Surrogate-model predictions for possibly hypothetical materials (not simulated directly).

Q: What does ML-DFT-HSE06 give for TaMg4N4 (space group Fdd2)?
A: The estimated band-gap energy is 0.11 eV.

Task: estimate the ML-DFT-HSE06 result for Ag2Ba2AsP (space group P-6m2).
Answer: estimated band-gap energy 0.67 eV

Task: estimate the ML-DFT-HSE06 result for Cr2YAs3 (space group P6_3/mcm).
Answer: estimated band-gap energy 0.00 eV

Task: estimate the ML-GW (G0W0@HSE06) result for Ag2MgZr2F14 (space group C2/m).
Answer: estimated band-gap energy 4.69 eV